Estimates for ideal, clean interfaces

film of cubic HfMo2 (100) on hexagonal NbB2 (0001) / surrogate r2SCAN+rVV10 / work of separation: 5.42 J/m²
R-3m Pt3Te4(0001) on Pnma PbBr2(001) / surrogate r2SCAN+rVV10 (remark: this method failed a lab check: work of separation) / work of separation: 0.26 J/m²
film of cubic PdCu3 (100) on tetragonal Mo2B (101) / surrogate r2SCAN+rVV10 / work of separation: 3.93 J/m²
CoAl (110) on a Mo-terminated A15-type Mo3Si (110) substrate / surrogate r2SCAN+rVV10 (remark: this method has passed no lab check, and failed one on pairs that react) / work of separation: 4.49 J/m²
Imma Zn2SnO4(100) [spinel (110)] on Imma SiB3(010) / surrogate r2SCAN+rVV10 / work of separation: 3.15 J/m²
Pb(111) on PtCoO2(01−12) (delafossite structure) / surrogate r2SCAN+rVV10 (remark: this method has passed no lab check, and failed one on pairs that react) / work of separation: 1.32 J/m²
film of orthorhombic LaRh (001) on orthorhombic CaTiO3 (010) / surrogate r2SCAN+rVV10 (remark: this method failed a lab check: work of separation) / work of separation: 1.84 J/m²
P3121 BaZnO2(10-10) on I-42d ZnSnAs2(101) / surrogate r2SCAN+rVV10 / work of separation: 0.91 J/m²
P-6m2 WC(10-10) on Pa-3 RuSe2(100) / surrogate r2SCAN+rVV10 (remark: this method failed a lab check: work of separation) / work of separation: 1.66 J/m²
P63/mmc Re(0001) on P42/mnm MgF2(100) / surrogate r2SCAN+rVV10 (remark: this method failed a lab check: work of separation) / work of separation: 0.46 J/m²
film of cubic BaNbO3 (110) on tetragonal NbAs (001) / surrogate r2SCAN+rVV10 / work of separation: 2.53 J/m²
Pm-3n V3Ge(100) on Fm-3m TaC(100) / surrogate r2SCAN+rVV10 / work of separation: 2.86 J/m²
film of cubic TiW (111) [bcc (111)] on tetragonal NbP (101) / surrogate r2SCAN+rVV10 / work of separation: 4.6 J/m²
film of cubic Pt (110) on orthorhombic Bi2SiO5 (110) / surrogate r2SCAN+rVV10 (remark: this method failed a lab check: work of separation) / work of separation: 1.4 J/m²
film of monoclinic Y2GeO5 (10-1) on orthorhombic BiF3 (010) / surrogate r2SCAN+rVV10 / work of separation: 1.07 J/m²
film of hexagonal Mn5Ge3 (10-10) on hexagonal Pd2Ge (10-10) / surrogate r2SCAN+rVV10 / work of separation: 2.64 J/m²
film of tetragonal PtS (001) on cubic BaSnO3 (110) / surrogate r2SCAN+rVV10 / work of separation: 0.97 J/m²
film of orthorhombic TaNi3 (010) on orthorhombic La4O4Se3 (100) / surrogate r2SCAN+rVV10 (remark: this method failed a lab check: work of separation) / work of separation: 2.03 J/m²
R-3m Y2C(10-14) on P63/mmc PtSb(10-11) / surrogate r2SCAN+rVV10 / work of separation: 2.84 J/m²
film of rhombohedral Y2C (10-14) on hexagonal BaAgSb (0001) / surrogate r2SCAN+rVV10 (remark: this method failed a lab check: work of separation) / work of separation: 0.54 J/m²
Os (0001) on a fluorite-type NiSi2 (110) substrate / surrogate r2SCAN+rVV10 (remark: this method has passed no lab check, and failed one on pairs that react) / work of separation: 4.23 J/m²
film of orthorhombic ZrGe2 (010) on orthorhombic Ru2Si (010) / surrogate r2SCAN+rVV10 / work of separation: 3.59 J/m²
film of cubic YPd3 (100) on hexagonal ZrB2 (10-11) / surrogate r2SCAN+rVV10 / work of separation: 3.7 J/m²
film of cubic PbF2 (111) on rhombohedral CaCN2 (01-12) / surrogate r2SCAN+rVV10 / work of separation: 0.85 J/m²